Machine-learning estimates, not calculations

compound, method, remark, work of separation W_sep [J/m2]
Ni2Ge(001)/Ni3N(10-11) junction, ML-estimated r2SCAN+rVV10, -, 4
Ni2B(101)/Bi2In4S9(100) junction, ML-estimated r2SCAN+rVV10, this method failed a lab check: work of separation, 1.25
CoSn2(100)/Ta(111) junction, ML-estimated r2SCAN+rVV10, -, 3.67
LaNbO4(22-1)/trigonal La2O3(0001) junction, ML-estimated r2SCAN+rVV10, -, 1.65
PtGe2(010)/BiNbO4(010) junction, ML-estimated r2SCAN+rVV10, this method failed a lab check: work of separation, 0.83
ErMg(100)/LaGaO3(001) junction, ML-estimated r2SCAN+rVV10, this method failed a lab check: work of separation, 2.62
ScPt(110)/Y4C5(010) junction, ML-estimated r2SCAN+rVV10, -, 2.52
hexagonal La(0001)/PrH2(111) junction, ML-estimated r2SCAN+rVV10, -, 1.53
Nb3Sn(100)/TaN(11-20) (P-6m2) junction, ML-estimated r2SCAN+rVV10, -, 4.61
Ti5Al2C3(0001)/CuAu(110) junction, ML-estimated r2SCAN+rVV10, -, 4.32
P-421m BaSe3(100) on P63mc CdSe(0001)A, ML-estimated r2SCAN+rVV10, -, 0.76
P-6m2 InSe(0001) on Fm-3m MgO(100), ML-estimated r2SCAN+rVV10, -, 0.29